C₇H₃NO₆U (Cm) by ML-r2SCAN+rVV10 → bulk modulus K 24.5 GPa